Within ML-HSE06 with spin-orbit coupling where it matters, averaged at 300 K, over all directions, Ca3H2F4 in C2 is found to have a mean hole mass in HSE06 of 2.99 mₑ.